# A fitted model's guesses for possibly hypothetical materials

CrGe(PO4)2 (space group P21/m); ML-r2SCAN+U; phonon free energy at 100 K 93.1 meV per atom
Co2WSi2 (space group P-3m1); ML-r²SCAN; phonon free energy at 100 K 47.0 meV per atom
Mn₂VSe₄ (manganese vanadium selenide) (space group P2/m); ML-r²SCAN; phonon free energy at 100 K 22.6 meV per atom
InP₂ (indium phosphide) (space group P2₁/c); ML-r²SCAN; phonon free energy at 100 K 38.5 meV per atom
ScOCl (space group P4/nmm); ML-r2SCAN+rVV10; phonon free energy at 100 K 54.1 meV per atom
Mg-Pt-Sn compound Mg₈PtSn₂ (space group Immm); ML-r²SCAN; phonon free energy at 100 K 26.9 meV per atom
Rb₄P₂Pd₃S₁₀ (space group Pnma); ML-r2SCAN+rVV10; phonon free energy at 100 K 33.1 meV per atom
GaVSe2O8 (space group P21/c); ML-r2SCAN+U; phonon free energy at 100 K 71.7 meV per atom
Y₆Mg₂₃As (yttrium magnesium arsenide) (space group Fm-3m); ML-r²SCAN; phonon free energy at 100 K 28.8 meV per atom
Ba₂SrSeO₆ (space group Fm-3m); ML-r²SCAN; phonon free energy at 100 K 54.9 meV per atom
Hf-Ni-Pt-Al compound HfNiPtAl (space group F-43m); ML-r²SCAN; phonon free energy at 100 K 21.5 meV per atom
Mn₂ZrSi₄O₁₂ (space group P4/nbm); ML-r2SCAN+U; phonon free energy at 100 K 87.6 meV per atom